Neural-network predictions for materials that may not exist (not simulated directly)

Crystal, Theory, Remark, φBn [eV]
Ba2Nb5O9(001) (P4/mmm)/TlAsS2(001) (P2_1/c), ML-r²SCAN+rVV10 with HSE06 band edges, this method failed a lab check, 0.32